Neural-network predictions for known or invented materials (not calculations):

Q: What does ML-r2SCAN+U shifted to the HSE06 gap give for VSc2Li3O6 (space group P-1)?
A: The birefringence at long wavelengths is 0.109.

Q: What does ML-DFT (r2SCAN) give for Mg6YCa (space group P-6m2)?
A: The interband ε2 (1.5 eV) is 16.5.

Task: estimate the ML-DFT (r2SCAN) result for Rh4CoTa5 (space group P4/mmm).
Answer: spin polarisation at Fermi level 7 %

Q: What does ML-DFT (r2SCAN) give for Na2InCl2F5 (space group P21/c)?
A: The net moment is 0.000 μB/atom.

Q: What does ML-r2SCAN+U give for Cu6CeO8 (space group Fm-3m)?
A: The volume is 12.6 Å³/atom.

Task: estimate the ML-r2SCAN+U result for Co3CdV9O29 (space group C2).
Answer: zero point energy 77 meV/atom

Q: What does ML-r2SCAN with HSE06 band edges give for Mo3Ge on 4H-SiC(0001) (remark: this method failed a lab check)?
A: The hole barrier is 1.94 eV.

Task: estimate the ML-DFT (r2SCAN) result for HgAs2 (space group Pna2_1).
Answer: electron Frohlich coupling 0.169